Approximate values: calculated results with some random noise added.

The entry for diffusion of gold-site cobalt via gold vacancies in fcc Au (Fm-3m) records the approximate r²SCAN solute-vacancy binding energy (positive if they attract) as about 0.0 eV.
Question: For Ti3Hf on amorphous HfO2 (remark: a learned potential made the glass), what is the unrelaxed work of separation in approximate r²SCAN? Answer: 3.6 J/m².
When Sn2S3(001) covered by MoO3(100) is treated with approximate r2SCAN+rVV10 with HSE06 band edges, the conduction offset (film less substrate) is about -0.4 eV.
The approximate r²SCAN unrelaxed work of separation for a film of crystalline Hf3AlN4 on a-HfSiO4, interfacial oxygen 2 nm⁻² (remark: a learned potential made the glass) is about 3.40 J/m².
The approximate HSE06 + SOC number for the hole barrier from the first layer into the second of the Mg0.75Cd0.25S/In0.3125Ga0.6875P0.875Sb0.125 interface on a (110) Ge substrate is -2.0 eV.
Q: What is the approximate r²SCAN migration barrier (in all three dimensions) for diffusion of nickel-site tantalum via nickel vacancies in fluorite-type NiSi2 (Fm-3m) (remark: In r2SCAN the search met a form with two or more host atoms on other elements' sites, 1.7 eV under the path's top)? A: about 2.3 eV.
Our approximate PBE0 estimate of the binding energy (positive if they attract) (Al_Si(-1) + Li_i(+1) → Al_Si–Li_i(0)) for lithium at an interstitial site paired with an aluminum substitutional on silicon (Li_i–Al_Si) in α-quartz SiO2 (P3221) is 1.12 eV.
The approximate r²SCAN number for the unrelaxed work of separation of a film of Tl3Nb on a-ZrO2 (remark: a learned potential made the glass) is about 0.07 J/m².
For a system consisting of a titanium substitutional on aluminum paired with a lanthanum substitutional on aluminum (Ti_Al–La_Al) in sapphire (Al2O3), the approximate HSE06 transition level above valence band (0/-1) is about 5.56 eV.
Approximate HSE06 predicts the transition level above valence band (+2/+1) for a zinc substitutional on yttrium (Zn_Y) in cubic Y2O3 (Ia-3) (remark: the host may rearrange around Zn_Y(+1); the host may rearrange around Zn_Y(+2)) to be 0.1 eV.
Within the approximate r²SCAN approximation, the segregation energy (from the interior of Si0.5Ge0.5) for substitutional Sn on Ge or Si sites at the Si0.5Ge0.5/Ge(001) interface (1.55×10¹⁴ atoms/cm²) (remark: the alloy is an ordered stand-in) takes the value about -0.07 eV.
According to approximate HSE06, the metastable transition level below conduction band (-1/-2) for an indium monovacancy paired with a nitrogen substitutional on phosphorus (V_In–N_P) in ZB InP (remark: N_P–v_In can rearrange into a lower defect) equals about 0.84 eV.
For Nb on Mo's site next to Se on S's site in 2H-MoS2 (P63/mmc), the approximate HSE06 binding energy (positive if they attract) (between neutral defects) is about -0.36 eV.
[approximate HSE06] The metastable transition level below conduction band (+2/+1) for an indium monovacancy paired with an oxygen substitutional on phosphorus (V_In–O_P) in zinc-blende InP (F-43m) (remark: O_P–v_In(+2) can rearrange into a lower defect; O_P–v_In can rearrange into a lower defect; the host may rearrange around O_P–v_In(+2)) is about 0.91 eV.
If approximate r²SCAN is used for diffusion of silicon-site germanium via silicon vacancies in 4H-SiC (P63mc, 2- charge state, unpaired electrons: 2), the resulting top of the highest hop in which the guest moves is 2.66 eV.
The approximate r²SCAN number for the upper bound on the migration barrier (in all three dimensions) of Ge_i migration in ordered ferroelectric Hf0.5Zr0.5O2 (Pc, neutral charge state) is about 1.59 eV.
According to approximate HSE06, the binding energy (positive if they attract) (between neutral defects) for Zn on Al's site next to Zn on Al's site in α-Al2O3 (R-3c) equals about 0.0 eV.
Note on C2/c BiO2(100) on P63/mmc MoSe2(0001): valence offset (film less substrate) with approximate r2SCAN+rVV10 with HSE06 band edges is about -1.22 eV.
